Machine-learning estimates, not calculations

V_Si-mediated W_Si diffusion in 3C-silicon carbide (charge state 0) was studied in surrogate DFT (r2SCAN), where its migration barrier equals 5.04 eV.